Machine-learning estimates, not calculations

Task: estimate the surrogate r2SCAN+rVV10 result for the interface between La (001) and La-terminated X1 oxyorthosilicate-structured La2SiO5 (010) (remark: this method failed a lab check: a work of adhesion's change between two substrates).
Answer: interface separation energy 1.3 J/m2

Q: What does surrogate r2SCAN+rVV10 give for TaB2 (0001) (P6/mmm) on top of ZnAs2 (010) (P21/c) (remark: this method failed a lab check: work of separation)?
A: The work of separation per unit area is 2.8 J/m2.

Task: estimate the surrogate r2SCAN+rVV10 result for LuRh2 (110) (Fd-3m) on top of Gd2O3 (110) (Ia-3) (remark: this method failed a lab check: work of separation).
Answer: work of separation per unit area 2.1 J/m2

Task: estimate the surrogate r2SCAN+rVV10 result for NiSi (111) (Pnma) on top of Be (0001) (P63/mmc).
Answer: work of separation per unit area 3.2 J/m2

Q: What does surrogate r2SCAN+rVV10 give for NiSb (10-11) (P63/mmc) on top of Ag (100) (Fm-3m)?
A: The work of separation per unit area is 2.2 J/m2.

Task: estimate the surrogate r2SCAN+rVV10 result for Nb3Au (100) (Pm-3n) on top of RbSmO2 (10-14) (R-3m) (remark: this method failed a lab check: work of separation).
Answer: work of separation per unit area 1.6 J/m2

Q: What does surrogate r2SCAN+rVV10 give for Ag3PS4 (100) (Pmn21) on top of ScAuSn (110) (F-43m)?
A: The work of separation per unit area is 1.5 J/m2.

Q: What does surrogate r2SCAN+rVV10 give for BaSb2O6 (10-12) (P-31m) on top of BaCO3 (101) (Pnma)?
A: The work of separation per unit area is 1 J/m2.

Task: estimate the surrogate r2SCAN+rVV10 result for LaCu2 (0001) (P6/mmm) on top of LuNbO4 (010) (C2/c) (remark: this method failed a lab check: work of separation).
Answer: work of separation per unit area 1.2 J/m2

Q: What does surrogate r2SCAN+rVV10 give for ZrN (100) (Fm-3m) on top of La2O3 (0001) (P-3m1) (remark: this method failed a lab check: work of separation)?
A: The work of separation per unit area is 1.6 J/m2.

Task: estimate the surrogate r2SCAN+rVV10 result for P-6m2 MoP(10-10) on C2/m HgCdO2(11-1) (remark: this method failed a lab check: work of separation).
Answer: work of separation per unit area 1.5 J/m2

Task: estimate the surrogate r2SCAN+rVV10 result for R-3c Ti2O3(01-12) on Im-3m K(110).
Answer: work of separation per unit area 0.5 J/m2

Q: What does surrogate r2SCAN+rVV10 give for the interface between Ca (001) and HfO2 (111) (baddeleyite type) (remark: this method failed a lab check: a work of adhesion's change between two substrates)?
A: The interface separation energy is 1.2 J/m2.

Task: estimate the surrogate r2SCAN+rVV10 result for InTe (100) (Fm-3m) on top of HoTl (100) (Pm-3m).
Answer: work of separation per unit area 2.1 J/m2

Q: What does surrogate r2SCAN+rVV10 give for Mo2B (101) (I4/mcm) on top of MoO2 (101) (P42/mnm)?
A: The work of separation per unit area is 3.5 J/m2.

Q: What does surrogate r2SCAN+rVV10 give for Sc3InN (110) (Pm-3m) on top of YbSi2 (10-11) (P6/mmm)?
A: The work of separation per unit area is 1.9 J/m2.

Q: What does surrogate r2SCAN+rVV10 give for Fm-3m Co2MnSi(110) on P-6m2 WC(10-11)?
A: The work of separation per unit area is 4.1 J/m2.

Q: What does surrogate r2SCAN+rVV10 give for MoS2 (0001) (P63/mmc) on top of Sr2ZnN2 (110) (I4/mmm)?
A: The work of separation per unit area is 0.5 J/m2.

Q: What does surrogate r2SCAN+rVV10 give for PbTe (100) (Fm-3m) on top of In2Si2O7 (010) (C2/m)?
A: The work of separation per unit area is 0.9 J/m2.

Q: What does surrogate r2SCAN+rVV10 give for TaB (010) (Cmcm) on top of C (0001) (P63/mmc)?
A: The work of separation per unit area is 1.7 J/m2.

Q: What does surrogate r2SCAN+rVV10 give for SrPd5 (11-21) (P6/mmm) on top of Mg2SiO4 (010) (Pnma) (remark: this method failed a lab check: work of separation)?
A: The work of separation per unit area is 1.5 J/m2.

Task: estimate the surrogate r2SCAN+rVV10 result for Fddd TiGe2(010) on P6/mmm VB2(10-12).
Answer: work of separation per unit area 3 J/m2

Q: What does surrogate r2SCAN+rVV10 give for Ag2BaSnSe4 (001) (I222) on top of Ba3SiO5 (001) (I4/mcm)?
A: The work of separation per unit area is 0.9 J/m2.

Q: What does surrogate r2SCAN+rVV10 give for YSi2 (10-10) (P6/mmm) on top of Os (0001) (P63/mmc)?
A: The work of separation per unit area is 3.9 J/m2.